Surrogate-model predictions

Formula & Theory & Remark & Work per unit area to separate the interface into two free surfaces [J/m^2] \\
\hline
I4/mmm Mn3Ga(001) on Fd-3m La2Sn2O7(100) & ML-predicted r²SCAN+rVV10 & this method failed a lab check: work of separation & 2.07 \\
Fddd TiSi₂(010)/Fm-3m Ni(111) stack & ML-predicted r²SCAN+rVV10 & - & 3.93 \\